Estimated by a model fitted to DFT

Calculations on interstitial F diffusion in zincblende GaSb (1- charge state) with estimated hybrid DFT (HSE06) yield a migration barrier of 0.92 eV.

With ML-predicted hybrid DFT (HSE06), we obtain for Ba on Si's site next to Ti on Si's site in Si2N2O (Cmc21) a pair binding energy for Ba_{Si}²⁻ + Ti_{Si}⁰ ⇌ (Ba_{Si}–Ti_{Si})²⁻ (positive means attraction) of 0.52 eV.

With ML-hybrid DFT (HSE06), we obtain for P on O's site next to interstitial Fe in alpha-SnO (P4/nmm) a pair binding energy for P_{O}⁻ + Fe_{i}²⁺ ⇌ (P_{O}–Fe_{i})⁺ (positive means attraction) of 0.94 eV.

With ML-predicted hybrid DFT (HSE06), we obtain for a pair made of As incorporated on the Si sublattice and an interstitial Cu atom in 4H-SiC (P63mc, no. 186) (remark: shallow levels aren't counted) a (2+/+) double donor level above the valence band of 2.11 eV.

With estimated hybrid DFT (HSE06), we obtain for Al on Zr's site next to Ca on Zr's site in HfZrO4 (Pc) (an ordered alloy) (remark: shallow levels aren't counted) a (+/0) donor level above the valence band of 0.72 eV.

With estimated DFT (r2SCAN), we obtain for interstitial Mo diffusion in wurtzite ZnO (6+ charge state) a migration barrier of 1.84 eV.

Calculations on As on In's site next to interstitial O in zinc-blende InP (F-43m) with ML-estimated hybrid DFT (HSE06) (remark: shallow levels aren't counted) yield a (2+/+) double donor level above the valence band of 0.6 eV.

Calculations on C migration by the interstitial mechanism in AlAs (F-43m) (zinc-blende, charge +2) with surrogate DFT (r2SCAN) yield a migration barrier of 0.96 eV.

With ML-predicted hybrid DFT (HSE06), we obtain for a pair made of As incorporated on the Ga sublattice and a N vacancy in wurtzite GaN (P63mc, no. 186) (remark: shallow levels aren't counted) a (2+/+) double donor level above the valence band of 1.53 eV.

Calculations on a pair made of interstitial Si and an interstitial vanadium atom in diamond cubic Si (Fd-3m, no. 227) with ML-estimated hybrid DFT (HSE06) yield a pair binding energy for neutral defects (positive means attraction) of 2.46 eV.

With ML-DFT (r2SCAN), we obtain for interstitial B diffusion in zincblende GaP (neutral charge state) a migration barrier of 0.88 eV.

With estimated hybrid DFT (HSE06), we obtain for a pair made of Mn incorporated on the La sublattice and an interstitial Cu atom in A-type La2O3 (remark: shallow levels aren't counted) a (3+/2+) triple donor level below the conduction band of 4.03 eV.